Estimates for ideal, clean interfaces

Calculations on P63/mcm Zr5Ge3(0001) on R-3m TlErS2(0001) with estimated r2SCAN+rVV10 (remark: this method failed a lab check: work of separation) yield a work of separation of 1.63 J/m².

With estimated r2SCAN+rVV10, we obtain for chromium (100) (Im-3m) deposited on magnesium phosphide (110) (Ia-3) (remark: this method failed a lab check: work of separation) a work of separation of 1.58 J/m².

Calculations on HoMg (110) (Pm-3m) deposited on niobium gallium carbide (10-10) (P6_3/mmc) with estimated r2SCAN+rVV10 yield a work of separation of 2.25 J/m².

With estimated r2SCAN+rVV10, we obtain for bismuth (01-15) (R-3m) deposited on calcium fluoride (111) (Fm-3m) (remark: this method failed a lab check: work of separation) a work of separation of 0.18 J/m².

Calculations on Mg(0001) on SiO2(0001) (quartz structure) with estimated r2SCAN+rVV10 (remark: this method failed a lab check: a work of adhesion's change between two substrates) yield a work of separation of 0.19 J/m².

With estimated r2SCAN+rVV10, we obtain for Cu3Al (021) (Pmmn) deposited on thallium bismuth sulfide (0001) (R-3m) (remark: this method failed a lab check: work of separation) a work of separation of 0.56 J/m².

Calculations on I41/amd Mo2N(001) on Pm-3m HoMg(100) with estimated r2SCAN+rVV10 yield a work of separation of 2.99 J/m².

With estimated r2SCAN+rVV10, we obtain for MgAl2C2 (0001) (P-3m1) deposited on gallium antimonide (111)A (F-43m) a work of separation of 0.81 J/m².

Calculations on beryllium oxide (10-10) (P6_3mc) deposited on RbErO2 (0001) (R-3m) with estimated r2SCAN+rVV10 yield a work of separation of 0.19 J/m².

Calculations on yttrium antimonide (100) (Fm-3m) deposited on LaOS (110) (Cmce) with estimated r2SCAN+rVV10 (remark: this method failed a lab check: work of separation) yield a work of separation of 0.79 J/m².

Calculations on TiAlN2 (001) (P4/mmm) [rock salt (100)] deposited on magnesium selenide (100) (Fm-3m) with estimated r2SCAN+rVV10 (remark: this method failed a lab check: work of separation) yield a work of separation of 0.9 J/m².

With estimated r2SCAN+rVV10, we obtain for silicon nitride (10-10) (P6_3/m) deposited on RuGe (110) (P2_13) a work of separation of 1.93 J/m².

Calculations on cadmium diphosphide (010) (Pna2_1) deposited on HZO (101) (P-1) [baddeleyite (-101)] with estimated r2SCAN+rVV10 yield a work of separation of 0.73 J/m².

Calculations on magnesium iodide (01-11) (P-3m1) deposited on cadmium selenide (0001)A (P6_3mc) with estimated r2SCAN+rVV10 yield a work of separation of 0.38 J/m².

With estimated r2SCAN+rVV10, we obtain for P63/mmc Zr2InN(0001) on Fd-3m Si(111) (remark: this method failed a lab check: work of separation) a work of separation of 3.62 J/m².

With estimated r2SCAN+rVV10, we obtain for ZrPtGe (101) (Pnma) deposited on Al6Ge5 (10-11) (R-3c) (remark: this method failed a lab check: work of separation) a work of separation of 2.52 J/m².

With estimated r2SCAN+rVV10, we obtain for P63/mmc Pm(0001) on Fm-3m TaN(100) a work of separation of 2.45 J/m².

With estimated r2SCAN+rVV10, we obtain for gallium arsenide (110) (F-43m) deposited on Ca3AsN (100) (Pnma) a work of separation of 0.64 J/m².

With estimated r2SCAN+rVV10, we obtain for Hf5Si3 (10-10) (P6_3/mcm) deposited on Sr2Ru3O10 (10-1) (C2/m) a work of separation of 6.19 J/m².

With estimated r2SCAN+rVV10, we obtain for gallium phosphide (110) (F-43m) deposited on K2Pt (110) (Fm-3m) a work of separation of 0.96 J/m².

Calculations on SrPd2 (100) (Fd-3m) deposited on LaRh2 (100) (Fd-3m) with estimated r2SCAN+rVV10 yield a work of separation of 3.36 J/m².

Calculations on the interface between CuAu (101) and potassium bromide (110) with estimated r2SCAN+rVV10 (remark: this method failed a lab check: a work of adhesion's change between two substrates) yield a work of separation of 0.52 J/m².

Calculations on LaCu2 (10-11) (P6/mmm) deposited on NdSF (001) (P4/nmm) with estimated r2SCAN+rVV10 (remark: this method failed a lab check: work of separation) yield a work of separation of 1.44 J/m².

With estimated r2SCAN+rVV10, we obtain for V8N (100) (P4_2/mnm) deposited on silver (100) (Fm-3m) a work of separation of 3.19 J/m².

Calculations on the interface between palladium (111) and osmium diboride (110) with estimated r2SCAN+rVV10 (remark: this method has passed no lab check, and failed one on pairs that react) yield a work of separation of 3.91 J/m².

Calculations on Fd-3m LuRh2(110) on P6/mmm TaB2(10-11) with estimated r2SCAN+rVV10 yield a work of separation of 3.76 J/m².

With estimated r2SCAN+rVV10, we obtain for titanium silicon carbide (0001) (P6_3/mmc) deposited on CuNbO3 (021) (C2/m) (remark: this method failed a lab check: work of separation) a work of separation of 3.69 J/m².

Calculations on Cu3Al (001) (Pmmn) deposited on YMg (100) (Pm-3m) with estimated r2SCAN+rVV10 yield a work of separation of 2.62 J/m².

Calculations on indium (110) (I4/mmm) deposited on holmium nitride (100) (Fm-3m) with estimated r2SCAN+rVV10 (remark: this method failed a lab check: work of separation) yield a work of separation of 1.22 J/m².

Calculations on ruthenium (10-11) (P6_3/mmc) deposited on tantalum digermanide (10-11) (P6_222) with estimated r2SCAN+rVV10 yield a work of separation of 4.43 J/m².

Calculations on rubidium hexachloroplatinate (110) (Fm-3m) deposited on barium titanate (010) (Amm2) with estimated r2SCAN+rVV10 yield a work of separation of 0.32 J/m².

Calculations on LuIr2 (110) (Fd-3m) deposited on thallium iodide (001) (Cmcm) with estimated r2SCAN+rVV10 (remark: this method failed a lab check: work of separation) yield a work of separation of 1.41 J/m².